Machine-learning estimates, not calculations

α-quartz SiO2 (P3221), Sn on Si's site next to Sn on Si's site by ML-predicted DFT-HSE06 (remark: shallow levels aren't counted) -> transition level above valence band (+1/0) 0.06 eV
polar orthorhombic hafnium oxide, migration of the silicon interstitial, q = +2 by ML-DFT-r2SCAN -> migration barrier 1.74 eV
hcp ruthenium, diffusion of ruthenium-site nitrogen via ruthenium vacancies by estimated DFT-r2SCAN -> migration barrier 1.73 eV
wurtzite zinc oxide (#186), lithium on the zinc site neighboring niobium on the zinc site by ML-DFT-HSE06 -> binding energy (positive if they attract) (Li_Zn(-1) + Nb_Zn(+2) → Li_Zn–Nb_Zn(+1)) 1.09 eV
anatase titanium dioxide, migration of the nickel interstitial, q = +4 by ML-DFT-HSE06 -> migration barrier 1.22 eV
3C-silicon carbide, migration of the nitrogen interstitial, q = +2 by ML-DFT-HSE06 -> migration barrier 2.51 eV
alpha-alumina (#167), sodium on the aluminum site neighboring interstitial cobalt by ML-predicted DFT-HSE06 (remark: shallow levels aren't counted) -> transition level below conduction band (+1/0) 6.36 eV
rhombohedral lanthanum aluminate (#167), gallium on the lanthanum site neighboring antimony on the lanthanum site by ML-estimated DFT-HSE06 -> binding energy (positive if they attract) (between neutral defects) 0.38 eV
hexagonal boron nitride, arsenic on the nitrogen site neighboring phosphorus on the nitrogen site by estimated DFT-HSE06 -> binding energy (positive if they attract) (Fermi level at the conduction band's bottom) 0.75 eV
InGaZnO4 (IGZO) (#10), antimony on the indium site neighboring titanium on the indium site, an ordered alloy by ML-predicted DFT-HSE06 -> binding energy (positive if they attract) (Sb_In(+2) + Ti_In(+1) → Sb_In–Ti_In(+3)) -0.53 eV
ordered zinc-blende Si0.5Ge0.5, migration of the lanthanum interstitial, q = +3 by ML-predicted DFT-HSE06 -> migration barrier 1.62 eV
2H-molybdenum disulfide, calcium on the molybdenum site neighboring titanium on the molybdenum site by surrogate DFT-HSE06 (remark: shallow levels aren't counted) -> transition level above valence band (-1/-2) 0.7 eV
ordered Hf0.5Zr0.5O2 (#7), phosphorus on the oxygen site neighboring the oxygen self-interstitial, an ordered alloy by estimated DFT-HSE06 -> binding energy (positive if they attract) (between neutral defects) 2.9 eV
rutile germanium dioxide (#136), arsenic on the germanium site neighboring interstitial chlorine by ML-predicted DFT-HSE06 (remark: shallow levels aren't counted) -> transition level above valence band (+2/0) 2.54 eV
diamond cubic silicon, substitutional antimony neighboring interstitial sodium by ML-DFT-HSE06 -> binding energy (positive if they attract) (between neutral defects) -0.05 eV
cubic indium oxide, beryllium on the indium site neighboring interstitial chromium by ML-predicted DFT-HSE06 -> binding energy (positive if they attract) (Fermi level at mid-gap) 2.48 eV